ML estimates for possibly hypothetical materials.

DyCuW2O8 in P-1, (011) surface; ML-r2SCAN+rVV10 (remark: 4f levels left out); VBM depth below vacuum 5.9 eV
(111̄)-oriented BaO₆Sc₂Sr₂ surface in P1̄; ML-r²SCAN; VBM depth below vacuum 4.2 eV
(221)-oriented Bi₂Cr₃O₁₂ surface in Pbcn; ML-r²SCAN; VBM depth below vacuum 7.7 eV
(110)-oriented Au₃₂S₁₅Te surface in P4̄3m; ML-r²SCAN; VBM depth below vacuum 5.8 eV
(001)-oriented Mg₄S₅Zn surface in P2/m; ML-r2SCAN+rVV10; VBM depth below vacuum 6.0 eV
(100)-oriented Ti(SO₄)₂·2H₂O surface in P2₁/c; ML-r²SCAN; VBM depth below vacuum 8.2 eV
(100)-oriented Se₄Sn₃Sr surface in Pm; ML-r²SCAN; VBM depth below vacuum 4.8 eV
(001)-oriented O₆RhY₃ surface in P1̄; ML-r2SCAN+rVV10; VBM depth below vacuum 4.3 eV
(100)-oriented Cu₂In₂MnO₁₆V₄ surface in C2/m; ML-r²SCAN; VBM depth below vacuum 6.1 eV
(101)-oriented Ba₂NaO₄Sc surface in P4/mmm; ML-r2SCAN+U+rVV10; VBM depth below vacuum 3.7 eV
(0001)-oriented calcium metatantalate surface in P3̄1m; ML-r²SCAN; VBM depth below vacuum 5.9 eV
CsGaF4 in Cmmm, (131) surface; ML-r²SCAN; VBM depth below vacuum 8.4 eV
(100)-oriented lithium thioindate surface in I4̄2d; ML-r2SCAN+D4; VBM depth below vacuum 6.3 eV
CsSc(TiO3)2 in P63/m, (10-10) surface; ML-r²SCAN; VBM depth below vacuum 6.0 eV
Cd(BF4)F in C2/c, (110) surface; ML-r2SCAN+U+rVV10; VBM depth below vacuum 10.0 eV
(114)-oriented Mg₂OTe₃Zn₂ surface in P4̄m2; ML-r2SCAN+rVV10; VBM depth below vacuum 5.5 eV
(010)-oriented Ba₂PbS₄Sr surface in Imma; ML-r²SCAN; VBM depth below vacuum 4.4 eV
CaB2S4 in P21/c, (102) surface; ML-r²SCAN; VBM depth below vacuum 5.7 eV
(112)-oriented CdP surface in Imma; ML-r²SCAN; VBM depth below vacuum 4.8 eV
Ca2HgP2 in Ibam, (100) surface; ML-r²SCAN; VBM depth below vacuum 3.5 eV
(001)-oriented Co₅Li₂O₁₀ surface in P1̄; ML-r²SCAN; VBM depth below vacuum 5.1 eV
(101̄2)-oriented AlInN₄Zn₃ surface in P6₃mc; ML-r²SCAN; VBM depth below vacuum 4.7 eV
MgAl2TeO6 in C2/c, (10-1) surface; ML-r²SCAN; VBM depth below vacuum 6.5 eV
(001)-oriented AlCl₆NOZn surface in C2/m; ML-r2SCAN+rVV10; VBM depth below vacuum 7.6 eV